ML estimates for possibly hypothetical materials (not simulated directly)

Calculations on Rb3BO3 [#38] with ML-r2SCAN+U yield a max. phononic bandgap width of 306 1/cm.
With ML-r2SCAN+U, we obtain for Mn5Ti3O16 [#8] a max. phononic bandgap width of 0 1/cm.
With ML-r2SCAN+rVV10, we obtain for Pr3Au3Bi4 [#220] a max. phononic bandgap width of 3 1/cm.
With ML-r2SCAN, we obtain for ZnCdS2 [#160] a max. phononic bandgap width of 38 1/cm.
With ML-r2SCAN+U, we obtain for FeAsV2O6 [#1] a max. phononic bandgap width of 4 1/cm.
Calculations on KAgHfS3 [P21/m] with ML-r2SCAN yield a max. phononic bandgap width of 6 1/cm.
With ML-r2SCAN, we obtain for Sm2O3 [Ia-3] a max. phononic bandgap width of 37 1/cm.
Calculations on RbLa3Ge3Sb4At [#220] with ML-r2SCAN+rVV10 yield a max. phononic bandgap width of 13 1/cm.
With ML-r2SCAN+U, we obtain for MgMoO3 [#11] a max. phononic bandgap width of 5 1/cm.
Calculations on KSIn [#186] with ML-r2SCAN+rVV10 yield a max. phononic bandgap width of 40 1/cm.
Calculations on Y3FeO6 [Ia-3] with ML-r2SCAN yield a max. phononic bandgap width of 15 1/cm.
With ML-r2SCAN, we obtain for CaMgSn [P63/mmc] a max. phononic bandgap width of 23 1/cm.
Calculations on Ca4GeN4 [P21/c] with ML-r2SCAN yield a max. phononic bandgap width of 25 1/cm.
Calculations on YIr3In2 [#191] with ML-r2SCAN yield a max. phononic bandgap width of 7 1/cm.
Calculations on AgMn(CS3)F [#188] with ML-r2SCAN+U yield a max. phononic bandgap width of 676 1/cm.
With ML-r2SCAN, we obtain for YScZn2F10 [C2/c] a max. phononic bandgap width of 12 1/cm.
With ML-r2SCAN+U, we obtain for In2WO6 [Pbcn] a max. phononic bandgap width of 39 1/cm.
With ML-r2SCAN, we obtain for ZrMnAl5 [#123] a max. phononic bandgap width of 9 1/cm.
Calculations on C6H6AgClO4 [Cmcm] with ML-r2SCAN+rVV10 yield a max. phononic bandgap width of 1506 1/cm.
With ML-r2SCAN, we obtain for CuAlTeSe [Cc] a max. phononic bandgap width of 87 1/cm.
With ML-r2SCAN+U, we obtain for Mn2ZrSi4O12 [P4/nbm] a max. phononic bandgap width of 124 1/cm.
Calculations on Ag3NbTe2S2 [#35] with ML-r2SCAN+rVV10 yield a max. phononic bandgap width of 110 1/cm.
Calculations on Ra3Sc2O5Se [#5] with ML-r2SCAN yield a max. phononic bandgap width of 36 1/cm.
With ML-r2SCAN, we obtain for CaMgPd4 [#216] a max. phononic bandgap width of 11 1/cm.